Estimates, from a fitted model

ML-estimated forbidden gap [eV]
PtBr2 1.87
YIWO4 2.54
Mg0.2Sr0.8SiO3 7.21
Al1.4Ga1.6Si0.0003N3 4.47
Pr(AgTe)3 0.72
Cs4Rb3Pt2Au3I24 1.06
Li0.05Cu0.95InTe2 0.98
Cs3Sb1.96Bi0.04Cl9 2.91
Gd2(WO4)3 4.44
Cs0.01Rb0.99LuS2O8 7.75
Zn0.73Mn0.27Ga2Se4 2.41
SrFeO2Br 2.08
Ho2Hf0.95Sn0.05S5 1.50
BaKAgTe3 0.83
Ba3CuIrO6 0.70
Sn0.03Zr0.97O2 5.39
RbAg2PS4 2.97
KSr3RuO6 1.26
RuSi0.93P0.07 0.42
Na2Ti0.6Ge0.4O3 4.00
Ag0.5Li0.5In3Se5 1.38
Sn0.95Ge0.05B2O3F2 5.12
K3In3Ge7Se20 2.20
NaGa(IO3)4 (space group P-1) 4.20
Na2Si6O13 (space group C2/m) 7.44
Zn0.79Hg0.21Se 1.54
LiCoGeSe4 1.47
NaSiAsS4 (space group Pnnm) 2.69
Ba6CoMo2P2O16 1.94
Gd2PbS5 1.54
Cu0.46Ba6Ge6.54S16 2.38
Ni2Si0.5Sn0.5O4 (space group Imma) 3.51